# Predictions of a model fitted to DFT

Calculations on Fe(110) on YAlO3(100) (orthorhombic perovskite structure) with ML-r2SCAN+rVV10 with HSE06 band edges yield a barrier height ΦBn of 3.04 eV.
Calculations on Zr(0001) on ZrO2(100) (polar orthorhombic hafnia structure) with ML-r2SCAN+rVV10 with HSE06 band edges yield a barrier height ΦBn of 1.07 eV.